Estimates for ideal, clean interfaces

Q: What does ML-r2SCAN+rVV10 give for the hexagonal ruthenium(0001)/monoclinic zinc metasilicate (100) interface (remark: this method failed a lab check: work of separation)?
A: The ideal work of separation (W_sep) is 1.38 J m-2.

Task: estimate the ML-r2SCAN+rVV10 result for the hexagonal Hf3Al3C5(0001)/hexagonal InGaO3(0001) interface (remark: this method failed a lab check: work of separation).
Answer: ideal work of separation (W_sep) 2.78 J m-2